Estimates, from a fitted model

For each compound: ML-estimated elastic constant C11 [GPa]; ML-estimated modulus of elasticity [gigapascals]
MgFCl [P4/nmm]: 110 76
Cu$_{0.94}$Au$_{0.06}$: 180 130
BaIn6Hg15Te25: 45 34
KNaSeO4: 58 43
Cs$_{5}$K$_{3}$CuCl$_{10}$: 28 18
Mo$_{3}$Sb$_{6.5}$Te$_{0.5}$: 180 150
Y3TmF12: 180 120
Rh3Ge: 320 230
Rb$_{2}$SBr$_{6}$ [Fm$\bar{3}$m]: 22 20
bismuth monosulfide: 78 45
Zn$_{10.5237}$Sn$_{0.1063}$Co$_{2.34}$: 180 140
Zr$_{0.74}$Y$_{0.26}$O$_{1.926}$: 320 220
CrPtNi: 320 280
CdCl: 31 26
Sm$_{2}$Ga$_{9}$CoGe$_{2}$: 130 110
Ag$_{0.93}$Pd$_{0.07}$: 140 100
RbGaSe$_{2}$: 46 29
Dy$_{2}$MnSn$_{3}$Sb$_{8}$O$_{19}$: 110 80
Rb$_{2}$LiInCl$_{6}$: 37 29
Cd$_{2}$Si: 110 80
Cu$_{0.2}$Ni$_{0.8}$: 250 200
NdZrRu [Im-3m]: 130 78
PbSr$_{0.24}$Pt$_{0.76}$O$_{3}$: 190 120
Co$_{0.92}$Fe$_{0.08}$: 250 210
H$_{3}$As: 10 11
Ni$_{0.08}$Co$_{0.92}$Si: 350 280
Te$_{2}$Sn: 58 37
PtTe0.8Ag0.2: 150 80
FePS$_{4}$: 90 47
Cu$_{0.95}$Ni$_{0.05}$O: 230 100
GeMo$_{7}$: 420 310
Ta$_{0.92}$Ti$_{0.08}$Ge$_{0.94}$: 320 250